Surrogate-model predictions

Formula & Method & Remark & Result \\
\hline
Pb (001)/fluorite-type CoSi$_{2}$ (110) interface & ML-predicted r2SCAN+rVV10 & this method has passed no lab check, and failed one on pairs that react & ideal work of separation (W$_{sep}$) 1.46 J/m2 \\
Pm-3m MgAu(111) on Fd-3m ZrW2(111) & ML-predicted r2SCAN+rVV10 & - & separation work 3.34 J/m2 \\
P-4m2 CdZnTe2(100) [zincblende (110)] on Fd-3m C(110) & ML-predicted r2SCAN+rVV10 & - & separation work 1.58 J/m2 \\
LaN (100) with a cubic SrZrO$_{3}$ (100) overlayer & ML-predicted r2SCAN+rVV10 & - & separation work 1.33 J/m2 \\
tetragonal YSi$_{2}$ (101) with a HgIn (01-12) overlayer & ML-predicted r2SCAN+rVV10 & - & separation work 1.47 J/m2 \\
Ta$_{2}$AlC (0001) with a Zr$_{2}$Ni (211) overlayer & ML-predicted r2SCAN+rVV10 & - & separation work 4.54 J/m2 \\
Pnma IrGe(001) on Pnma NiSi(001) & ML-predicted r2SCAN+rVV10 & - & separation work 3 J/m2 \\
Pd$_{3}$S (001) with an AlB2-type YSi$_{2}$ (10-11) overlayer & ML-predicted r2SCAN+rVV10 & - & separation work 2.66 J/m2 \\
NbRh$_{3}$ (100) with a PrHg (111) overlayer & ML-predicted r2SCAN+rVV10 & - & separation work 3.33 J/m2 \\
La$_{2}$Si$_{2}$O$_{7}$ (011) with a BeTe (110) overlayer & ML-predicted r2SCAN+rVV10 & - & separation work 0.65 J/m2 \\
I-42d CuAlS2(110) on F-43m HfPdSn(100) & ML-predicted r2SCAN+rVV10 & - & separation work 1.35 J/m2 \\
P-3m1 SrMg2N2(0001) on Fm-3m Cs2ZrCl6(111) & ML-predicted r2SCAN+rVV10 & - & separation work 0.34 J/m2 \\
HfPdSn (100) with a BaSe (100) overlayer & ML-predicted r2SCAN+rVV10 & - & separation work 1.4 J/m2 \\
Pm-3m VRh3(100) on P63/mmc Ti(10-10) & ML-predicted r2SCAN+rVV10 & - & separation work 5.38 J/m2 \\
Ag (111)/In$_{2}$O$_{3}$ (01−12) (corundum type) interface & ML-predicted r2SCAN+rVV10 & this method failed a lab check: a work of adhesion's change between two substrates & ideal work of separation (W$_{sep}$) 1.3 J/m2 \\
Zn (0001)/rock salt-type MgO (110) interface & ML-predicted r2SCAN+rVV10 & this method failed a lab check: a work of adhesion's change between two substrates & ideal work of separation (W$_{sep}$) 1.47 J/m2 \\
Nb$_{3}$Pt (111) with a WTe$_{2}$ (001) overlayer & ML-predicted r2SCAN+rVV10 & - & separation work 2.16 J/m2 \\
RbGeI$_{3}$ (100) with a Ge (110) overlayer & ML-predicted r2SCAN+rVV10 & - & separation work 0.51 J/m2 \\
I-43d Cu15Si4(100) on P41212 Ti5Si4(001) & ML-predicted r2SCAN+rVV10 & - & separation work 3.57 J/m2 \\
LaTe (100) with a GdSb (100) overlayer & ML-predicted r2SCAN+rVV10 & - & separation work 1.47 J/m2 \\
NdGa$_{2}$ (10-12) with a Ti$_{3}$AlN (100) overlayer & ML-predicted r2SCAN+rVV10 & - & separation work 2.67 J/m2 \\
P63/mmc YCuO2(11-20) on Pnnm RuAs2(001) & ML-predicted r2SCAN+rVV10 & - & separation work 1.31 J/m2 \\
P-6m2 MoP(10-11) on P63/mmc V2GaC(10-10) & ML-predicted r2SCAN+rVV10 & - & separation work 2.22 J/m2 \\
Mo (110) with a MnPt (001) overlayer & ML-predicted r2SCAN+rVV10 & - & separation work 4.47 J/m2 \\
In (110) with a LaSe (100) overlayer & ML-predicted r2SCAN+rVV10 & - & separation work 1.15 J/m2 \\
Pd (001)/SiC (10−10) (4H type) interface & ML-predicted r2SCAN+rVV10 & this method failed its lab check & ideal work of separation (W$_{sep}$) 3.53 J/m2 \\
ZrSi$_{2}$ (010) with a bcc W (111) overlayer & ML-predicted r2SCAN+rVV10 & - & separation work 4.99 J/m2 \\
VN (100) with an YGe (111) overlayer & ML-predicted r2SCAN+rVV10 & - & separation work 1.59 J/m2 \\
Pb$_{2}$O$_{3}$ (100) with a Mo (100) overlayer & ML-predicted r2SCAN+rVV10 & this method failed a lab check: work of separation & separation work 3.03 J/m2 \\
TaAs$_{2}$ (20-1) with a Nb$_{4}$O$_{5}$ (101) overlayer & ML-predicted r2SCAN+rVV10 & - & separation work 1.74 J/m2 \\
Cmcm Pd3S(001) on P63/mmc Ru(10-10) & ML-predicted r2SCAN+rVV10 & - & separation work 3.43 J/m2 \\
Nb$_{3}$Pt (110) with a Sc$_{3}$InN (110) overlayer & ML-predicted r2SCAN+rVV10 & - & separation work 3.33 J/m2 \\